Machine-learning estimates, not calculations

Compound; Functional; Interface separation energy [J/m²]
LaCuO3(01-12) (R-3c)/HfTe3(001) (P2_1/m) junction; surrogate r2SCAN+rVV10; 0.67
La2O3(0001) (P-3m1)/Ca4Sb2O(001) (I4/mmm) junction; surrogate r2SCAN+rVV10; 0.8
Cu6Sn5(110) (C2/c)/Ti(0001) (P6_3/mmc) junction; surrogate r2SCAN+rVV10; 3.32
ErSb(100) (Fm-3m)/LaMg(100) (Pm-3m) junction; surrogate r2SCAN+rVV10; 1.49